Surrogate-model predictions

crystal & space group & system & functional & result \\
\hline
4H-SiC & - & F_C-Co_i complex & estimated HSE06 & binding energy (positive if they attract) (F_C(-1) + Co_i(0) → F_C–Co_i(-1)) 2.41 eV \\
beta-Ga2O3 & C2/m & Li_i interstitial beside W replacing a Ga atom & surrogate HSE06 & neutral complex dissociation energy 0.07 eV \\
HfZrO4 & Pc & S occupying one O site in the first coordination shell of a single N atom replacing O, an ordered alloy & ML-HSE06 & binding energy evaluated at the conduction band's bottom 0.01 eV \\
α-Al2O3 & - & Li on Al's site next to Nb on Al's site & ML-estimated HSE06 & pair binding energy at total charge -2 0.2 eV \\
diamond & - & nearest-neighbour pair of an interstitial Fe atom and Mg on the C sublattice & ML-estimated HSE06 & binding energy at E_F = the valence band's top 2.63 eV \\
monoclinic HfO2 & P21/c & interstitial Na atom with an extra K atom between lattice sites as its nearest neighbour & ML-estimated HSE06 & binding energy (positive if they attract) (K_i(+1) + Na_i(-1) → K_i–Na_i(0)) 0.61 eV \\
crystalline InGaZnO4, with Ga and Zn ordered in rows & - & one Sc atom in place of a host Zn atom immediately neighbouring N occupying one O site & estimated HSE06 & pair binding energy at total charge +6 -2 eV \\
zinc-blende CdTe & F-43m & nearest-neighbor pair of Ti replacing a Cd atom and a Na_Cd substitution & ML-predicted HSE06 & complex binding energy for total charge -1 0.06 eV \\
zinc-blende GaAs & - & 1NN complex of C substituting for Ga with an interstitial Cu atom & surrogate HSE06 & binding energy (positive if they attract) (C_Ga(-1) + Cu_i(+1) → C_Ga–Cu_i(0)) 1.35 eV \\
wurtzite AlN & - & 1NN complex of substitutional Ga on the Al site with substitutional Fe on the Al site & ML-HSE06 & binding energy of the pair in charge state +1 0 eV \\
β-Si3N4 & - & nearest-neighbor pair of a vacant Si site and I on the N site & estimated HSE06 & binding energy (attraction positive) for I_N(+2) + v_Si(-2) → I_N–v_Si(0) 6.2 eV \\
CuAu-I ordered InGaAs2 & P-4m2 & Si on In's site next to Ti on Ga's site, an ordered alloy & ML-estimated HSE06 & binding energy (positive if they attract) (Si_In(+1) + Ti_Ga(+1) → Si_In–Ti_Ga(+2)) -0.29 eV \\
bixbyite In2O3 & - & F_O-Sc_In pair & estimated HSE06 & binding energy evaluated at mid-gap 0.12 eV \\
rock-salt MgO & - & first-neighbour pair formed by substitutional B on the Mg site and Sn substituting for Mg & ML-estimated HSE06 & energy lowering upon pairing, B_Mg(-1) + Sn_Mg(-1) → B_Mg–Sn_Mg(-2) 1.98 eV \\
α-quartz SiO2 & - & Lu on the Si site paired with P at an O site & surrogate HSE06 & complex binding energy for total charge -2 -0.71 eV \\
wurtzite GaN & P63mc & substitutional Zn on the Ga sublattice next to a Zr atom occupying a Ga site & surrogate HSE06 & Fermi-level-dependent binding energy at mid-gap 0.57 eV \\
CaF2 & Fm-3m & rhenium on the calcium site beside lithium in place of one calcium atom & ML-estimated HSE06 & neutral complex dissociation energy 5.83 eV \\
ZrSiO4 & I41/amd & F on O's site next to Nb on Zr's site & estimated HSE06 & energy gain upon F_O(+1) + Nb_Zr(+1) → F_O–Nb_Zr(+2) -0.32 eV \\
cubic BN & - & first-neighbour pair formed by a single Ag atom replacing B and the F-on-N substitution & ML-predicted HSE06 & charge-conserving binding energy for Ag_B(-2) + F_N(+1) → Ag_B–F_N(-1) 3.85 eV \\
quartz-type GeO2 & - & S-on-O substitution with one Ca atom in place of a host Ge atom as its nearest neighbour & estimated HSE06 & energy lowering upon pairing, Ca_Ge(+1) + S_O(+2) → Ca_Ge–S_O(+3) 4.62 eV \\
zinc-blende AlAs & - & Li occupying one Al site in the first coordination shell of a single Sn atom replacing Al & ML-HSE06 & binding energy, neutral complex from neutral partners 2.18 eV \\
wurtzite ZnO & P63mc & Mo on Zn's site next to Si on Zn's site & surrogate HSE06 & binding energy of the complex formed via Mo_Zn(+2) + Si_Zn(+2) → Mo_Zn–Si_Zn(+4) -1.79 eV \\
α-Ge & - & complex of a H atom at an interstitial site and a Na interstitial & ML-predicted HSE06 & binding energy, neutral complex from neutral partners 1.36 eV \\
rhombohedral LaAlO3 & - & Ga on La's site next to Ti on La's site & estimated HSE06 & binding energy of the complex formed via Ga_La(-2) + Ti_La(0) → Ga_La–Ti_La(-2) 0.44 eV \\
monoclinic ZrO2 & - & Cl on the O sublattice paired with Ag on the Zr sublattice at nearest-neighbour distance & ML-predicted HSE06 & association energy for Ag_Zr(-3) + Cl_O(+1) → Ag_Zr–Cl_O(-2) 1.88 eV \\
tungstenite (WS2) & P63/mmc & nearest-neighbour configuration of the In_W substitutional defect and one Ti atom in place of a host W atom & ML-estimated HSE06 & complex binding energy, In_W(-1) + Ti_W(-1) → In_W–Ti_W(-2) -0.22 eV \\
zinc-blende GaP & - & nearest-neighbor pair of Ti substituting for Ga and substitutional Cl on the P sublattice & surrogate HSE06 & stabilization energy of the pair in Cl_P(0) + Ti_Ga(0) → Cl_P–Ti_Ga(0) 0.87 eV \\
rutile TiO2 & - & nearest-neighbour pair of Hf on the Ti sublattice and substitutional Ge on the Ti site & ML-HSE06 & binding energy (positive if they attract) (Ge_Ti(0) + Hf_Ti(0) → Ge_Ti–Hf_Ti(0)) -0.07 eV \\
alpha-SnO & P4/nmm & Ga_Sn substitutional defect immediately neighbouring the Cl_O substitutional defect & surrogate HSE06 & E_B (neutral) 0.96 eV \\
zinc-blende ZnSe & - & F on Se's site next to interstitial Na & ML-predicted HSE06 & fixed-charge binding energy (q = 0) 0.88 eV \\
indium monophosphide & - & complex of a Ga-for-P substitution and vanadium at an interstitial site & estimated HSE06 hybrid DFT & association energy (positive = bound) for $\mathrm{Ga_{P}}^{0}$ + $\mathrm{vanadium_{i}}^{2+}$ -> ($\mathrm{Ga_{P}}$–$\mathrm{vanadium_{i}}$)$^{2+}$ 1.28 eV \\
ceria (CeO2) & Fm-3m & Ga on the O sublattice and C on the O sublattice on neighbouring sites & surrogate HSE06 & binding energy (positive if they attract) (C_O(0) + Ga_O(0) → C_O–Ga_O(0)) 2.09 eV \\